Estimated by a model fitted to DFT

We ran ML-r2SCAN on Na on the Si site paired with a Si vacancy, q = +1 in SiC (F-43m) (3C) and found that its migration barrier is 5.41 eV.
When the Sr_In substitutional defect immediately neighbouring one Hf atom in place of a host In atom in InGaZnO4 (P2/m) (an ordered alloy) is calculated with ML-HSE06, the binding energy (Fermi level at the valence band's top) is 0.02 eV.
We ran ML-predicted HSE06 on lanthanum at a zirconium site beside a beryllium atom occupying a hafnium site in Hf0.5Zr0.5O2 in hafnia's polar orthorhombic form, with Hf and Zr in alternate (001) planes and found that its reaction energy gain for Be_Hf(+1) + La_Zr(0) → Be_Hf–La_Zr(+1) is 1.68 eV.
When the V_Zn-Li_i complex in wurtzite ZnO is calculated with surrogate HSE06, the binding energy evaluated at the valence band's top is 0.83 eV.
When a nearest-neighbor pair of interstitial K and Ti at an In site in bixbyite In2O3 (Ia-3) is calculated with ML-HSE06, the binding energy (positive if they attract) (Ti_In(+1) + K_i(+1) → Ti_In–K_i(+2)) is -0.19 eV.
We ran ML-predicted HSE06 on C on O's site next to Cu on Zr's site in monoclinic ZrO2 (remark: shallow levels aren't counted) and found that its transition level above valence band (+1/0) is 3.43 eV.
We ran ML-predicted HSE06 on Lu on Hf's site next to Sn on Hf's site in monoclinic HfO2 (remark: shallow levels aren't counted) and found that its thermodynamic -1/-3 level above the valence band is 4.73 eV.
When the Sc_Ce-Y_Ce pair in cubic CeO2 is calculated with ML-HSE06, the binding energy (positive if they attract) (Sc_Ce(+1) + Y_Ce(-1) → Sc_Ce–Y_Ce(0)) is 0.76 eV.